# A fitted model's guesses for real and hypothetical materials (not simulated directly)

compound; symmetry; theory; remark; result
Pb(001)–NaTaO3(010) interface; -; ML-r2SCAN+rVV10; this method failed a lab check; Wad (capped at 2γ_metal) 0.355 J m⁻²
ZrGa6Al; Cmmm, #65; ML-DFT (r2SCAN); -; reflectance at 450 nm 72.0 %